Learned estimates of DFT results for materials that may not exist (not simulated directly)

Crystal, Functional, Remark, E-modulus [GPa]
amorphous Fe57W43, ML-r²SCAN, a learned potential made the glass; the modulus is about 15% above a fully relaxed glass's, 180
a-MgO-ZnO (molar ratio 53:47), ML-r²SCAN+rVV10, a learned potential made the glass, 105
a-Se89Te7As4, ML-r²SCAN+rVV10, a learned potential made the glass, 12.3
a-C67H6Si27 (ρ = 1.971 g/cm³), ML-r²SCAN+rVV10, a learned potential made the glass, 135
amorphous Ge50Zr50 oxide, ML-r²SCAN+rVV10, a learned potential made the glass, 95
a-In2O3-SiO2 (molar ratio 68.1:31.9), ML-r²SCAN+rVV10, a learned potential made the glass, 99
a-TiO2-Ta2O5-PbO (molar ratio 82.2:11.1:6.7), ML-r²SCAN+rVV10, a learned potential made the glass, 106
amorphous Si67Zn33 oxide, ML-r²SCAN+rVV10, a learned potential made the glass, 63
a-Se73Ge23As4, ML-r²SCAN+rVV10, a learned potential made the glass, 13.2
amorphous Si49Ge31Al20 oxide, ML-r²SCAN+rVV10, a learned potential made the glass, 63
a-Ti0.78Si0.22O1.69N0.21, ML-r²SCAN+rVV10, a learned potential made the glass, 118
amorphous Si3Se97, ML-r²SCAN+rVV10, a learned potential made the glass, 11.3
a-Te90Si8Sb2, ML-r²SCAN+rVV10, a learned potential made the glass, 18.6
a-Se48Ge29Hf19As4, ML-r²SCAN+rVV10, a learned potential made the glass, 38.5
a-Se65Ge21Sn8Te6, ML-r²SCAN+rVV10, a learned potential made the glass, 16.0
W47Ir45Ni8 amorphous alloy, ML-r²SCAN, a learned potential made the glass; the modulus is about 15% above a fully relaxed glass's, 215